# Machine-learning estimates for real and hypothetical materials (not first-principles results)

Calculations on the Ag(111)/WB(110) interface with ML-r²SCAN+rVV10 (remark: this method failed a lab check) yield a W_sep of 2.3 J/m^2.

Calculations on the Ni(111)/TaB(111) interface with ML-r²SCAN+rVV10 (remark: this method failed a lab check) yield a W_sep of 4.8 J/m^2.

With ML-r²SCAN+rVV10, we obtain for V(110) on TaSi2(11−21) (C40 structure) (remark: this method failed a lab check) a W_sep of 4.7 J/m^2.

With ML-r²SCAN+rVV10, we obtain for Ru(0001) on S-ended Ti2SC(0001) (211 MAX structure) (remark: this method failed a lab check) a W_sep of 2.7 J/m^2.

Calculations on the RuAl(110)/VN(001) interface with ML-r²SCAN+rVV10 (remark: this method failed a lab check) yield a W_sep of 2.5 J/m^2.

With ML-r²SCAN+rVV10, we obtain for the NiAl(110)/Re-terminated ReB2(0001) interface (remark: this method failed a lab check) a W_sep of 4.3 J/m^2.

Calculations on the Pd(001)/O-terminated PtCoO2(01−11) interface with ML-r²SCAN+rVV10 (remark: this method failed a lab check) yield a W_sep of 2.4 J/m^2.

Calculations on the Cd(0001)/MgB-terminated MgB2(10−14) interface with ML-r²SCAN+rVV10 (remark: this method failed a lab check) yield a W_sep of 1.3 J/m^2.